Output of a DFT surrogate for possibly hypothetical materials (not simulated directly).

Calculations on N on Se's site in Au2SeS4 (P21/m) (in the growth that favours it most) with ML-r2SCAN with HSE06 band edges (remark: further charges may be stable) yield a formation energy with Fermi level in mid gap of 3.30 eV. With ML-r2SCAN with HSE06 band edges, we obtain for Be on Al's site in ZnAlAsSe (R3m) (in the growth that favours it most) (remark: further charges may be stable) a formation energy with Fermi level in mid gap of 0.29 eV. Calculations on Br at an interstitial site in keutschite (AgCu$_{2}$AsS$_{4}$) with an ML model of the study of a defect (r2SCAN, against HSE06's band edges) (remark: further charges may be stable) yield a defect's formation energy in mid-gap, under the growth that favours it of 2.97 eV. With ML-r2SCAN with HSE06 band edges, we obtain for Cl on O's site in SrCdB8O14 (Pmn21) (in the growth that favours it most) (remark: further charges may be stable) a formation energy with Fermi level in mid gap of 2.76 eV. With ML-r2SCAN with HSE06 band edges, we obtain for a vanadium substitutional on Bi in rhombohedral Bi$_{2}$ZnZrO$_{6}$ (R3, No. 146) (in the growth that favours it most) (remark: further charges may be stable) a formation energy with Fermi level in mid gap of 1.37 eV. Calculations on a Ge substitutional on Te in trigonal Li$_{2}$YBiTe (P$\bar{3}$m1, No. 164) (in the growth that favours it most) with ML-r2SCAN with HSE06 band edges (remark: further charges may be stable) yield a formation energy with Fermi level in mid gap of 0.95 eV. Calculations on interstitial Zn in Ac2O3 (Pnma) (in the growth that favours it most) with ML-r2SCAN with HSE06 band edges (remark: further charges may be stable) yield a formation energy with Fermi level in mid gap of 1.22 eV. With ML-r2SCAN+rVV10 with HSE06 band edges, we obtain for a Rh substitutional on Te in cubic cadmium telluride (F$\bar{4}$3m, No. 216) (in the growth that favours it most) (remark: further charges may be stable) a formation energy with Fermi level in mid gap of 2.48 eV. With ML-r2SCAN with HSE06 band edges, we obtain for interstitial F in GaN (P63mc) (in the growth that favours it most) (remark: further charges may be stable) a formation energy with Fermi level in mid gap of 4.09 eV. Calculations on a Sc substitutional on Sr in cubic strontium sulfide (Fm$\bar{3}$m, No. 225) (in the growth that favours it most) with ML-r2SCAN+rVV10 with HSE06 band edges (remark: further charges may be stable) yield a formation energy with Fermi level in mid gap of -0.48 eV. Calculations on interstitial H in Mg2Zn9Cd3Se10S4 (C2/c) (in the growth that favours it most) with ML-r2SCAN with HSE06 band edges (remark: further charges may be stable) yield a formation energy with Fermi level in mid gap of 1.61 eV. With an ML model of the study of a defect (r2SCAN+rVV10, against HSE06's band edges), we obtain for a Si substitutional on As in trigonal BAsH (P3m1, No. 156) (remark: further charges may be stable) a defect's formation energy in mid-gap, under the growth that favours it of 0.70 eV. Calculations on interstitial H in BaP10 (Cmc21) (in the growth that favours it most) with ML-r2SCAN with HSE06 band edges (remark: further charges may be stable) yield a formation energy with Fermi level in mid gap of 1.01 eV. With ML-r2SCAN with HSE06 band edges, we obtain for Zr on Y's site in YPO4 (I41/amd) (in the growth that favours it most) (remark: further charges may be stable) a formation energy with Fermi level in mid gap of 0.30 eV. With ML-r2SCAN with HSE06 band edges, we obtain for a V_U center in Tl3Sr2UTe6 (C2/m) (at the chemical potential limit most favorable to the defect) (remark: further charges may be stable) a formation energy with Fermi level in mid gap of 1.64 eV. With ML-r2SCAN with HSE06 band edges, we obtain for Fe on Rb's site in RbZnAuS2 (Cmme) (in the growth that favours it most) (remark: further charges may be stable) a formation energy with Fermi level in mid gap of 2.46 eV. With ML-r2SCAN with HSE06 band edges, we obtain for Si vacancy in ReIrSi3 (Pbcn) (in the growth that favours it most) (remark: further charges may be stable) a formation energy with Fermi level in mid gap of 2.08 eV. With ML-r2SCAN with HSE06 band edges, we obtain for a native O interstitial in rhombohedral Dy$_{6}$MoO$_{12}$ (R$\bar{3}$, No. 148) (in the growth that favours it most) (remark: further charges may be stable) a formation energy with Fermi level in mid gap of 2.05 eV. Calculations on an Al substitutional on Mg in cubic Li$_{2}$MgSi (P$\bar{4}$3m, No. 215) (in the growth that favours it most) with ML-r2SCAN with HSE06 band edges (remark: further charges may be stable) yield a formation energy with Fermi level in mid gap of 0.32 eV. Calculations on Zr on Y's site in YTa3N6 (P21/m) with an ML model of the study of a defect (r2SCAN, against HSE06's band edges) (remark: further charges may be stable) yield a defect's formation energy in mid-gap, under the growth that favours it of -0.36 eV. With ML-r2SCAN+rVV10 with HSE06 band edges, we obtain for a Sn monovacancy in monoclinic Na$_{3}$PaSn$_{2}$S$_{6}$ (C2/m, No. 12) (in the growth that favours it most) (remark: further charges may be stable) a formation energy with Fermi level in mid gap of 0.04 eV. With ML-r2SCAN with HSE06 band edges, we obtain for Cl on O's site in BiTaO4 (Pnna) (in the growth that favours it most) (remark: further charges may be stable) a formation energy with Fermi level in mid gap of 1.26 eV. Calculations on a Ho substitutional on Cd in orthorhombic ordered CdSe$_{0.25}$S$_{0.75}$ (Pmn2$_{1}$, No. 31) (in the growth that favours it most) with ML-r2SCAN+rVV10 with HSE06 band edges (remark: further charges may be stable) yield a formation energy with Fermi level in mid gap of 0.34 eV. Calculations on a native Si interstitial in monoclinic SiAg$_{4}$SnP$_{4}$ (P2$_{1}$, No. 4) (in the growth that favours it most) with ML-r2SCAN+rVV10 with HSE06 band edges (remark: further charges may be stable) yield a formation energy with Fermi level in mid gap of 2.80 eV. Calculations on a Ca-on-Ba antisite in monoclinic Ba$_{6}$Ca$_{4}$Sn$_{3}$GeN$_{12}$ (C2/c, No. 15) (in the growth that favours it most) with ML-r2SCAN with HSE06 band edges (remark: further charges may be stable) yield a formation energy with Fermi level in mid gap of 0.21 eV. With an ML model of the study of a defect (r2SCAN, against HSE06's band edges, with one trapped carrier's self-interaction removed), we obtain for H at an interstitial site in triclinic Hf$_{2}$ON$_{2}$ (P1, No. 1) (remark: further charges may be stable) a defect's formation energy in mid-gap, under the growth that favours it of 0.73 eV. With ML-r2SCAN+rVV10 with HSE06 band edges, we obtain for a Sb substitutional on Ge in tetragonal cadmium germanium arsenide (I$\bar{4}$2d, No. 122) (in the growth that favours it most) (remark: further charges may be stable) a formation energy with Fermi level in mid gap of 0.51 eV. With an ML model of the study of a defect (r2SCAN+rVV10, against HSE06's band edges), we obtain for a N substitutional on Te in tetragonal Al$_{2}$GeTe (I$\bar{4}$2d, No. 122) (remark: further charges may be stable) a defect's formation energy in mid-gap, under the growth that favours it of 2.68 eV. With ML-r2SCAN with HSE06 band edges, we obtain for an Er substitutional on Ca in orthorhombic calcium hydride (Pnma, No. 62) (in the growth that favours it most) (remark: further charges may be stable) a formation energy with Fermi level in mid gap of -0.63 eV. With ML-r2SCAN with HSE06 band edges, we obtain for Tb on Rb's site in Rb14Cd2O9 (P-3) (in the growth that favours it most) (remark: further charges may be stable) a formation energy with Fermi level in mid gap of 1.52 eV. Calculations on a Se substitutional on As in cubic boron arsenide (F$\bar{4}$3m, No. 216) (in the growth that favours it most) with ML-r2SCAN with HSE06 band edges (remark: further charges may be stable) yield a formation energy with Fermi level in mid gap of 1.66 eV. With ML-r2SCAN with HSE06 band edges, we obtain for Cu on In's site in Cu2InTmS4 (P1) (in the growth that favours it most) (remark: further charges may be stable) a formation energy with Fermi level in mid gap of 0.30 eV.